A fitted model's guesses for possibly hypothetical materials:

RhNi3Ca2Si4 in P-4m2, #115; ML-r2SCAN; bare plasma frequency ωpl: 4.42 eV